Surrogate-model predictions

- 3C-silicon carbide [No. 216], Ni interstitial next to the vanadium interstitial: ML-HSE06 E_bind for (Ni_i-vanadium_i) (q = +1) formed from Ni_i (q = 0) + vanadium_i (q = +1) (positive if bound) 0.72 eV
- 2H-molybdenum(IV) sulfide [No. 194], Cl replacing S next to the Li interstitial: estimated HSE06 E_bind for (Cl_S-Li_i) (q = +1) formed from Cl_S (q = 0) + Li_i (q = +1) (positive if bound) -0.05 eV
- α-aluminium oxide [No. 167], Hf replacing Al next to Y replacing Al: surrogate HSE06 E_bind for (Hf_Al-Y_Al) (q = 0) formed from Hf_Al (q = 0) + Y_Al (q = 0) (positive if bound) 0.5 eV
- monoclinic ordered Hf0.5Zr0.5O2 [No. 7], Al replacing Hf next to Ti replacing Zr, modeled as an ordered alloy: estimated HSE06 E_bind for (Al_Hf-Ti_Zr) (q = +1) formed from Al_Hf (q = 0) + Ti_Zr (q = +1) (positive if bound) 0.37 eV
- α-quartz SiO2 [P3221], Ge on Si's site next to interstitial C: estimated HSE06 E_bind for neutral pair from neutral constituents (positive if bound) 0.55 eV
- tetragonal strontium titanium oxide [No. 140], C interstitial next to the N interstitial: ML-estimated HSE06 E_bind for neutral pair from neutral constituents (positive if bound) 1.52 eV
- monoclinic HfO2 [P21/c], Y on Hf's site next to interstitial Co: ML-HSE06 E_bind for Fermi energy at mid-gap (positive if bound) 0.61 eV
- beta-gallia, Zn replacing Ga next to the Mn interstitial: ML-estimated HSE06 E_bind for Fermi energy at the conduction band edge (positive if bound) 0.27 eV
- bixbyite indium sesquioxide, Be replacing In next to Ga replacing O: ML-estimated HSE06 E_bind for neutral pair from neutral constituents (positive if bound) 3.02 eV
- hexagonal lanthanum(III) oxide, Cl replacing O next to Sr replacing La: estimated HSE06 E_bind for (Cl_O-Sr_La) (q = -1) formed from Cl_O (q = 0) + Sr_La (q = -1) (positive if bound) 0.34 eV
- monoclinic ZrO2 [P21/c], Al on Zr's site next to I on O's site: ML-HSE06 E_bind for (Al_Zr-I_O) (q = -2) formed from Al_Zr (q = -1) + I_O (q = -1) (positive if bound) 1.31 eV
- rutile germanium oxide, C replacing O next to Ta replacing Ge: ML-estimated HSE06 E_bind for neutral pair from neutral constituents (positive if bound) 1.92 eV
- cuprite dicopper oxide, Ga replacing Cu next to Ni replacing Cu: ML-predicted HSE06 E_bind for neutral pair from neutral constituents (positive if bound) 0.19 eV
- wurtzite AlN [P63mc], C on N's site next to Fe on Al's site: surrogate HSE06 E_bind for (C_N-Fe_Al) (q = +1) formed from C_N (q = +1) + Fe_Al (q = 0) (positive if bound) 0.87 eV
- diamond cubic silicon, substitutional O next to the C interstitial: ML-estimated HSE06 E_bind for Fermi energy at the conduction band edge (positive if bound) 2.92 eV
- bixbyite yttrium(III) oxide, C replacing O next to Lu replacing Y: surrogate HSE06 E_bind for (C_O-Lu_Y) (q = -1) formed from C_O (q = -1) + Lu_Y (q = 0) (positive if bound) 0.17 eV